Estimated by a model fitted to DFT

anatase TiO2, B on Ti's site next to Cl on O's site by surrogate HSE06 (remark: shallow levels aren't counted) -> transition level above valence band (+6/+2) 0.98 eV
monoclinic Ga2O3, La substituting for Ga adjacent to a vacant Ga site by ML-estimated HSE06 -> binding energy when E_F lies at mid-gap 0.97 eV